crystal  symmetry  system  functional  remark  trap level E_t − E_v (+1/0) [eV]
Al2 Ba1 O4  P6_3  titanium substituting for aluminum  ML-HSE  further charges may be stable  4.9